Surrogate-model predictions

- hafnon, HfSiO4, W at a Hf site next to a Zr_Hf substitution: ML-HSE06 complex binding energy, W_Hf(+1) + Zr_Hf(0) → W_Hf–Zr_Hf(+1) -0.04 eV